Source of all values: a machine-learned model estimating the named method's output, not calculations or measurements. Some random noise has been added.

The entry for the BiV complex in germanium after capturing the Zn_i defect records the estimated HSE06 interstitial binding energy (relative to the existing neutral cluster and a distant neutral interstitial, positive if bound) as 4.3 eV.
In estimated r2SCAN, the relaxed adhesion energy (work per area to split the interface, minimized over which surface keeps the impurity) associated with TiN(001) on TiB(210) (FeB structure) with C at 6.4 atoms per nm² where the two meet (remark: not checked against measurements) is 1.0 J/m2.
System: the Ru(0001)/C-ended ζ-Fe2N-type W2C(110) junction incorporating Al at a dose of 8.4e14 cm^-2 (remark: this method has passed no lab check, and failed one on pairs that react); functional: estimated r2SCAN+rVV10; work of separation: 3.8 J/m2.
When the nearest-neighbour configuration of the Al vacancy and Ag occupying one Al site in wurtzite AlN (remark: all defects neutral) is treated with estimated HSE06, the defect-pair binding energy is about 1.01 eV.
The defect-pair binding energy for the nearest-neighbour configuration of a vacant Si site and the Li_Si substitutional defect in β-Si3N4 (remark: all defects neutral), according to estimated HSE06, is 2.8 eV.
Density functional theory with estimated r2SCAN+rVV10 puts the work of separation for Nb(110) on baddeleyite-type HfO2(-111) with Ti at 12.6 atoms per nm² where the two meet (remark: this method failed a lab check: a work of adhesion's change between two substrates) at about 2.6 J/m².
For a system consisting of an interstitial Mo atom and a single Na interstitial in adjacent positions in the Sc2O3 lattice, the estimated HSE06 binding energy (separated minus paired, all defects neutral) is 0.3 eV.
For Mo at an interstitial site at the buried interface of amorphous Ta0.9Nb0.1O2.5-covered Si(001) (remark: an idealized interface; a learned potential made the glass), estimated r2SCAN gives the interfacial dopant segregation energy as 0.1 eV.
In the case of the H interstitial with S substituting for O as its nearest neighbour in TiO2 (P42/mnm), the binding energy (cost of moving the two defects far apart, all species neutral) from estimated HSE06 is 0.3 eV.
With exchange and correlation described by estimated HSE06, the neutral-state binding energy for one Nb atom in an interstitial position adjacent to Cl substituting for P in InP (F-43m) is about 0.7 eV.
In estimated HSE06, the pair binding energy (neutral charge states, negative if unbound) associated with Si2N2O containing interstitial Ru and an interstitial Sc atom as nearest neighbours is 2.1 eV.
For reference, the estimated HSE06 binding energy (energy released when two neutral defects form a neutral pair) for the nearest-neighbour pair of one Ti atom in an interstitial position and the C_O substitutional defect in β-Ga2O3 is about 3.9 eV.
As for one Cl atom in an interstitial position next to a single Sc interstitial in MoS2 (P63/mmc), the defect-pair binding energy (all species neutral, positive for attraction) with estimated HSE06 comes out at 1.7 eV.
